Learned estimates of DFT results for possibly hypothetical materials (not calculations).

C7H3AsF8N4S3 (P-1) by ML-DFT-HSE06 -> predicted band gap 2.58 eV
Rh5CuIn6 (P-3m1), (01-18) surface by ML-RPBE -> adsorption energy of H by RPBE -0.21 eV